Surrogate-model predictions

Ti-terminated 312 MAX-structured Ti3SiC2(0001)/Sr(001) interface; ML-predicted r2SCAN+rVV10 (remark: this method has passed no lab check, and failed one on pairs that react); work of separation 1.58 J/m²
P6/mmm YCu5(10-10) on P4/mmm FePt(001); ML-predicted r2SCAN+rVV10; work of separation 3.53 J/m²